Predictions of a model fitted to DFT.

When Pd2Ga on AlN(000-1) is calculated with ML-r²SCAN with HSE06 band edges (remark: this method failed a lab check), the electron Schottky barrier is 3.65 eV.
We ran ML-r2SCAN on La4Ge5Si2 [P2/m] and found that its estimated E_gap is 0.00 eV.
We ran an ML model of a dielectric-dependent hybrid with spin–orbit coupling on the β-(Al0.625Ga0.375)2O3–β-Al1.5In0.25Ga0.25O3 heterointerface on a (−201) β-Al0.25Ga1.75O3 substrate (remark: this method failed a lab check) and found that its CBO (β-Al1.5In0.25Ga0.25O3 − β-Al1.25Ga0.75O3) is -0.03 eV.
When the ZnCdSe (Zn fraction 0.125)–AlAsSb (Sb fraction 0.5625) heterointerface on a (001) Zn0.25Cd0.75Se substrate is calculated with ML-HSE06 with spin–orbit coupling (remark: this method failed a lab check), the VBO (Zn0.125Cd0.875Se − AlAs0.4375Sb0.5625) is -0.95 eV.
When the Sn_In defect in In3AlP4 [P-43m] is calculated with ML-HSE06 (remark: further charges may be stable), the (1+/0) CTL above the VBM is 2.01 eV.
We ran ML-r2SCAN on K6Zn3Cd2HgF18 [P-1] and found that its hole mass is 1.86 m_e.
When ZrRuSi on GaAs(110) is calculated with ML-r2SCAN, the areal energy density of the interface is 0.85 J/m^2.
When PtBr4 [Pbca] is calculated with ML-r²SCAN+rVV10, the hole mass is 3.4 m_e.
When glassy La23.8Si8.1Y3.8Sc2.7O61.6 is calculated with ML-r2SCAN (remark: a learned potential made the glass), the estimated electronic gap counting tail states is 4.18 eV.
We ran ML-r2SCAN on MoMn in contact with amorphous ZrO2 (remark: a learned potential made the glass; this method failed a lab check) and found that its effective workfunction Φ_eff is 4.08 eV.
When C8H12I2Se [C2/c] is calculated with ML-HSE06, the estimated E_gap is 2.95 eV.
When SrPdV2O8 [P-3m1] is calculated with ML-HSE06, the estimated E_gap is 3.09 eV.
We ran ML-r²SCAN+rVV10 with HSE06 band edges on the 1L-BiOBr/NiSi2(111) interface (remark: this method failed a lab check) and found that its electron Schottky barrier is -0.22 eV.
When Co2TaGe [P2_1/c] is calculated with ML-r2SCAN, the ΔH_f is -0.21 eV/atom.
When VIr on GaAs(001) is calculated with ML-r2SCAN, the areal energy density of the interface is 1.23 J/m^2.
We ran an ML model of a dielectric-dependent hybrid with spin–orbit coupling on PbHfO3/SrSnO3 on BiSc0.25In0.75O3(001) (remark: this method failed a lab check) and found that its CBO (SrSnO3 − PbHfO3) is -0.77 eV.